Throughout this document, values are a machine-learned model's estimates of what the named functional would produce, not calculations or measurements. Some random noise has been added.

At the surrogate HSE06 level, the pairwise binding energy for the Cr interstitial in the first coordination shell of one Na atom in place of a host Ge atom in quartz-type GeO2 (remark: all defects neutral) is 8.58 eV.
The predicted binding energy (energy released when two neutral defects form a neutral pair) for the first-neighbour pair formed by the Ti monovacancy and the Y_Ti substitutional defect in SrTiO3, using surrogate HSE06, is -1.87 eV.
For reference, the surrogate HSE06 defect-defect binding energy for the first-neighbour pair formed by a vacant O site and Si substituting for O in La2O3 (remark: all defects neutral) is 2.6 eV.
With exchange and correlation described by surrogate HSE06, the pair binding strength (energy by which the neutral pair lies below its separate neutral constituents) for the nearest-neighbour configuration of Be at a site normally held by In and Ag occupying one In site in InGaAs2 is about 0.1 eV.
As for the first-neighbour pair formed by a single N atom replacing O and a single Fe atom replacing Al in α-Al2O3, the pair stabilization energy (energy saved by combining two neutral defects into a neutral complex) with surrogate HSE06 comes out at 0.6 eV.
This section concerns the Ta_In substitutional defect directly beside the Cu interstitial in In2O3 (Ia-3), whose neutral-state binding energy in surrogate HSE06 is -0.6 eV.
Surrogate HSE06 predicts the complex binding energy (sum of the two neutral formation energies minus that of the neutral pair) for Si2N2O with a vacant Si site sitting right next to substitutional vanadium on the Si site to be 5.5 eV.
[surrogate HSE06] The neutral-state binding energy for a vacant O site immediately neighbouring interstitial H in CeO2 (Fm-3m) is 1.6 eV.
The neutral-pair binding energy (positive when the pair is more stable than its separate neutral parts) obtained with surrogate HSE06 for a single N interstitial next to an interstitial C atom in zinc-blende BAs is 2.44 eV.
Property: pairing energy (isolated neutral defects minus neutral pair, positive if bound); system: the 1NN complex of a single As atom replacing W with the Hf interstitial in bulk 2H-WSe2; surrogate HSE06 value: about 2.65 eV.
Going by surrogate HSE06, the pair dissociation energy (energy needed to split the neutral pair into isolated neutral defects) for θ-Al2O3 containing the Sb-on-O substitution and the La-on-Al substitution as nearest neighbours should be -0.9 eV.
With exchange and correlation described by surrogate HSE06, the pair binding energy for Co occupying one Hf site and Nb occupying one Hf site side by side in hafnon, HfSiO4 (remark: all defects neutral) is about 5.67 eV.
